Estimated by a model fitted to DFT

At the estimated HSE06 level, a complex of substitutional Ge on the Al sublattice and a K_Al substitution in wurtzite AlN shows a binding energy of the complex formed via Ge_Al(+1) + K_Al(0) → Ge_Al–K_Al(+1) of 0.44 eV.